crystal	symmetry	theory	remark	result
amorphous Y47Si37Ni16 oxide	-	ML-r2SCAN+rVV10	a learned potential made the glass	Young's modulus 98 GPa
Pr₂O₃(110) (Ia3̄)/Sb₂Se₃(101) (Pnma)	-	ML-r2SCAN+rVV10	this method failed a lab check	work of separation 0.69 J/m²
C14H12BITi4O2	P-1	ML-HSE06 hybrid DFT	-	estimated band gap 2.17 eV
EuC₂O₂P₂	R3c, no. 161	ML-r2SCAN meta-GGA	-	electron effective mass 1.50 m_e